Surrogate-model predictions

4H-silicon carbide, (Clᵢ–As_Si) defect complex; surrogate HSE; binding energy for EF = Ev + Eg/2 (energy cost of separating the pair): -0.48 eV